Estimated by a model fitted to DFT

When the 1NN complex of substitutional Re on the Ga site with the Cr_i defect in InGaZnO4 (P2/m) (an ordered alloy) is calculated with ML-HSE06 (remark: shallow levels aren't counted), the +2/+1 transition level relative to the CBM (downward) is 0.6 eV.
When a complex of the La-on-Ti substitution and I substituting for O at nearest-neighbour separation in anatase TiO2 is calculated with ML-estimated HSE06 (remark: shallow levels aren't counted), the +6/+4 thermodynamic level below the CBM is 2.97 eV.
We ran ML-HSE06 on a complex of N at a site normally held by O and Al on the Ga sublattice at nearest-neighbour separation in β-Ga2O3 (remark: shallow levels aren't counted) and found that its +2/+1 transition level relative to the CBM (downward) is 3.13 eV.
We ran surrogate HSE06 on the 1NN complex of the Si_O substitutional defect with interstitial Li in monoclinic ZrO2 (P21/c) (remark: shallow levels aren't counted) and found that its +3/+1 transition level relative to the CBM (downward) is 2.49 eV.
When the Co_i-O_i pair in α-Al2O3 (R-3c) is calculated with ML-HSE06 (remark: shallow levels aren't counted), the -2/-3 thermodynamic level below the CBM is 0.35 eV.
When an extra, interstitial Cu atom paired with an extra, interstitial Li atom in quartz-type GeO2 is calculated with ML-HSE06 (remark: shallow levels aren't counted), the depth of the +2/0 level below the CBM is 1.91 eV.
When substitutional lithium on the zirconium sublattice paired with a fluorine atom at an interstitial site in HfZrO4 (Pc) (an ordered alloy) is calculated with ML-estimated HSE06 (remark: shallow levels aren't counted), the 0/-1 thermodynamic level below the CBM is 4.34 eV.